{"formula": "Sr2EuTaO6", "sg": "R-3", "case": "(11-23) surface", "xc": "ML-DFT-r2SCAN", "surface energy σ [J/m²]": 1.13}
{"formula": "ZrO2/crystalline CuMo interface", "xc": "ML-DFT-r2SCAN", "remark": "a learned potential made the glass; this method failed a lab check", "effective workfunction Φ_eff [eV]": 3.92}
{"formula": "Ca4PtAu", "sg": "P4/mmm", "case": "Pt and Au on each other's sites, charge: 0", "xc": "ML-DFT-r2SCAN", "defect formation energy E_form of a closely spaced antisite pair [eV]": 0.03}
{"formula": "Al0.0625Ga0.9375As0.4375Sb0.5625/In0.1875Ga0.8125As0.875P0.125 on In0.375Al0.625As(001)", "xc": "ML-HSE06 with spin–orbit coupling", "remark": "this method failed a lab check", "valence band discontinuity ΔEv (positive if higher in Al0.0625Ga0.9375As0.4375Sb0.5625) [eV]": 0.45}